Formula; Functional; Remark; Formation energy [eV/atom]
amorphous Si₀.₅₄Ta₀.₄₆OxNy (N/(N+O) = 0.22); ML-DFT (r2SCAN); a learned potential made the glass; -2.4
non-crystalline La2O3-SiO2-Y2O3 (molar ratio 38.2:52.9:8.8); ML-DFT (r2SCAN); a learned potential made the glass; -3.5
non-crystalline MgO/La2O3-doped SiO2 (7.4 mol% MgO and 5.3 mol% La2O3); ML-DFT (r2SCAN); a learned potential made the glass; -3.0
amorphous Si₀.₃₆Ta₀.₃₃Al₀.₁₆Sc₀.₁₅O₂.₀₁; ML-DFT (r2SCAN); a learned potential made the glass; -3.1
amorphous Ti₀.₄₃Si₀.₃₂La₀.₂₅OxNy (N/(N+O) = 0.2); ML-DFT (r2SCAN); a learned potential made the glass; -2.8
amorphous Ge7Te86Se7; ML-r²SCAN+D3; a learned potential made the glass; 0.1
amorphous Si49Ta43Mg8 oxide; ML-DFT (r2SCAN); a learned potential made the glass; -2.9
amorphous Ge58La42 oxynitride with 21% N; ML-DFT (r2SCAN); a learned potential made the glass; -2.4
amorphous Ge26Sb22Se32S20; ML-r²SCAN+D3; a learned potential made the glass; -0.1
amorphous Si₀.₈₅Sc₀.₁Sr₀.₀₅OxNy (N/(N+O) = 0.08); ML-DFT (r2SCAN); a learned potential made the glass; -2.8
amorphous Mg₀.₄₉Si₀.₄₁Ti₀.₁O₁.₅₁; ML-DFT (r2SCAN); a learned potential made the glass; -3.0
amorphous Si₀.₇₄Ta₀.₂₃Ti₀.₀₃O₂.₁₁₅; ML-DFT (r2SCAN); a learned potential made the glass; -2.9